In what follows, the ML-estimated linear coefficient of thermal expansion of Pr3Co5O12 is taken as 9.5 10⁻⁶ K⁻¹.